Estimated by a model fitted to DFT

surrogate r2SCAN+rVV10 gives B3 AlSb(100) grown on cubic ZnSe2(100) an ideal work of separation of 1.48 J m-2. surrogate r2SCAN+rVV10 predicts that a film of Al3Sc(111) on LiNbO3(11−20) (lithium niobate structure) (remark: this method failed a lab check: a work of adhesion's change between two substrates) has an ideal work of separation of 1.53 J m-2. surrogate r2SCAN+rVV10 predicts that PbFCl-type LaSF(001) grown on cubic perovskite KMgH3(110) has an ideal work of separation of 1.04 J m-2. surrogate r2SCAN+rVV10 predicts that Im-3m Li(100) on Fd-3m HfW2(100) has an ideal work of separation of 2.49 J m-2. surrogate r2SCAN+rVV10 gives orthorhombic CaAg(001) grown on anti-ThCr2Si2-type Gd2BiO2(001) an ideal work of separation of 2.05 J m-2. surrogate r2SCAN+rVV10 gives hexagonal NbB2(0001) grown on cubic Ge(111) (remark: this method failed a lab check: work of separation) an ideal work of separation of 3.42 J m-2. surrogate r2SCAN+rVV10 gives cubic PtSn2(110) grown on hexagonal Ru2B3(10-10) an ideal work of separation of 2.27 J m-2. surrogate r2SCAN+rVV10 predicts that Pm-3m Ni3Ge(111) on Cmcm CrB(010) has an ideal work of separation of 4.36 J m-2. surrogate r2SCAN+rVV10 predicts that orthorhombic FeAl3Si2(100) grown on cubic LuNiSb(100) (remark: this method failed a lab check: work of separation) has an ideal work of separation of 2.15 J m-2. surrogate r2SCAN+rVV10 predicts that tetragonal CoGa3(001) grown on hexagonal Zr5Al3C(10-10) has an ideal work of separation of 3.15 J m-2. surrogate r2SCAN+rVV10 predicts that orthorhombic Ca2Sn(100) grown on zircon-type TaBO4(110) has an ideal work of separation of 1.12 J m-2. surrogate r2SCAN+rVV10 predicts that cubic Ir3Ge7(100) grown on hexagonal YSi2(10-10) has an ideal work of separation of 1.89 J m-2. surrogate r2SCAN+rVV10 gives Fm-3m TaN(100) on R-3m Bi2Te3(0001) (remark: this method failed a lab check: work of separation) an ideal work of separation of 0.94 J m-2. surrogate r2SCAN+rVV10 gives tetragonal NbP(101) grown on tetragonal FePt(001) an ideal work of separation of 4.23 J m-2. surrogate r2SCAN+rVV10 gives a film of Pt(111) on BaO(110) (rock salt structure) (remark: this method failed a lab check: a work of adhesion's change between two substrates) an ideal work of separation of 1.47 J m-2. surrogate r2SCAN+rVV10 predicts that monoclinic Hf2Te(001) grown on tetragonal Ba2Nb5O9(001) has an ideal work of separation of 1.11 J m-2.